Machine-learning estimates, not calculations

{"compound": "4H-SiC", "system": "complex of a F_C substitution and interstitial K", "method": "ML-predicted HSE06", "binding energy (positive if they attract) (F_C(+2) + K_i(+1) → F_C–K_i(+3)) [eV]": -0.24}